Estimated by a model fitted to DFT

P2/c InTaO4(110) on R-3c LaAlO3(10-14) was studied in estimated r2SCAN+rVV10, where its work of separation equals 2.23 J/m2.
YbPd(110) covered by SrAg<sub>5</sub>(0001) was studied in estimated r2SCAN+rVV10, where its work of separation equals 2.09 J/m2.
InGaP<sub>2</sub>(100) [zincblende (110)] covered by RuB<sub>2</sub>(110) was studied in estimated r2SCAN+rVV10 (remark: this method failed a lab check: work of separation), where its work of separation equals 2.2 J/m2.
a film of V(110) on B-terminated aluminium diboride-structured MgB<sub>2</sub>(0001) was studied in estimated r2SCAN+rVV10 (remark: this method has passed no lab check, and failed one on pairs that react), where its work of separation equals 6.99 J/m2.
R-3 CrCl3(0001) on Pnnm FeAs2(010) was studied in estimated r2SCAN+rVV10, where its work of separation equals 0.28 J/m2.
I-42d CuInSe2(103) on Pm-3m BaSnO3(110) was studied in estimated r2SCAN+rVV10, where its work of separation equals 0.97 J/m2.
Sr<sub>2</sub>Ru<sub>3</sub>O<sub>10</sub>(100) covered by YGe(001) was studied in estimated r2SCAN+rVV10, where its work of separation equals 2.9 J/m2.
Within estimated r2SCAN+rVV10, I41/amd Sn(101) on P3121 Te(10-10) (remark: this method failed a lab check: work of separation) is found to have a work of separation of 0.51 J/m2.
Within estimated r2SCAN+rVV10, Ba<sub>2</sub>MgWO<sub>6</sub>(111) covered by ScAl<sub>3</sub>N<sub>4</sub>(010) [wurtzite (11-20)] is found to have a work of separation of 1.59 J/m2.
Within estimated r2SCAN+rVV10, I4/mmm ZrH2(101) on P63/mcm Nb5N6(0001) is found to have a work of separation of 1.68 J/m2.
Within estimated r2SCAN+rVV10, MnAs(10-10) covered by ScS(100) is found to have a work of separation of 1.01 J/m2.
Within estimated r2SCAN+rVV10, AgGaTe<sub>2</sub>(103) covered by Sm(0001) (remark: this method failed a lab check: work of separation) is found to have a work of separation of 1.88 J/m2.